Surrogate-model predictions

At the ML-predicted HSE level, the complex formed by an oxygen interstitial and beryllium on the hafnium site in monoclinic hafnium dioxide shows an association energy (Fermi level at the conduction band minimum, > 0 is attractive) of -0.3 eV.
At the surrogate HSE level, the complex formed by substitutional silicon and substitutional selenium in diamond-cubic germanium shows an association energy (neutral pair from neutral constituents, > 0 is attractive) of 0 eV.
At the ML-estimated HSE level, the complex formed by tin on the aluminum site and lithium on the aluminum site in alpha-aluminium oxide shows an association energy (Fermi level in the middle of the gap, > 0 is attractive) of 1.2 eV.
At the ML-HSE level, P on C's site next to interstitial O in C (space group Fd-3m) shows an association energy (P_C⁺¹ + O_i⁰ → (P_C–O_i)⁺¹, > 0 is attractive) of -0.08 eV.
According to estimated HSE, the complex formed by a cobalt interstitial defect and substitutional antimony in c-elemental silicon has an association energy (Fermi level at the valence band maximum, > 0 is attractive) of -0.46 eV.
At the estimated HSE level, Ge on Ga's site next to Na on Ga's site in wurtzite GaN (space group P63mc) shows an association energy (Ge_Ga⁺¹ + Na_Ga⁻¹ → (Ge_Ga–Na_Ga)⁰, > 0 is attractive) of 0.7 eV.
At the estimated HSE level, the complex formed by a sodium interstitial defect and niobium on the gallium site in β-gallia (space group C2/m) shows an association energy (Fermi level at the conduction band minimum, > 0 is attractive) of 0.09 eV.
According to estimated HSE, the complex formed by tantalum on the zirconium site and phosphorus on the oxygen site in monoclinic zirconium oxide (space group P21/c) has an association energy (P_O⁺³ + Ta_Zr⁺¹ → (P_O–Ta_Zr)⁺⁴, > 0 is attractive) of -0.27 eV.
According to estimated HSE, the complex formed by silicon on the nitrogen site and silicon on the aluminum site in wurtzite aluminium nitride (space group P63mc) has an association energy (Fermi level in the middle of the gap, > 0 is attractive) of 1.45 eV.
At the surrogate HSE level, H on C's site next to interstitial K in 4H-SiC (space group P63mc) shows an association energy (neutral pair from neutral constituents, > 0 is attractive) of 3.34 eV.
According to ML-predicted HSE, Sc on Si's site next to a vacancy of O in alpha-quartz SiO2 (space group P3221) has an association energy (Sc_Si⁻¹ + V_O⁺² → (Sc_Si–V_O)⁺¹, > 0 is attractive) of 3.88 eV.
At the ML-HSE level, the complex formed by a lithium interstitial defect and an iron interstitial defect in cubic indium sesquioxide shows an association energy (Fermi level at the conduction band minimum, > 0 is attractive) of 0.15 eV.